Within ML-r2SCAN, a-Ta–Al–Si–Sc–O (16.8 at.% Ta, 7.4 at.% Al, 5.2 at.% Si, 2.9 at.% Sc and 67.7 at.% O) (remark: a learned potential made the glass) is found to have a predicted band gap Eg including band-tail states of 3.78 eV.
a-Si–Ti–Ta–O–N (14.5 at.% Si, 12.1 at.% Ti, 7.9 at.% Ta, 50.4 at.% O and 15.1 at.% N) was studied in ML-HSE06 (remark: a learned potential made the glass), where its predicted band gap Eg including band-tail states equals 3.23 eV.
Within ML-HSE06, a-Si–Al–Sr–Sc–O (16.8 at.% Si, 9.9 at.% Al, 8 at.% Sr, 3.4 at.% Sc and 61.8 at.% O) (remark: a learned potential made the glass) is found to have a predicted band gap Eg including band-tail states of 5.57 eV.
Within ML-HSE06, a-AsTe (atomic ratio As:Te = 33:67) (remark: a learned potential made the glass) is found to have a predicted band gap excluding tail states of 1.26 eV.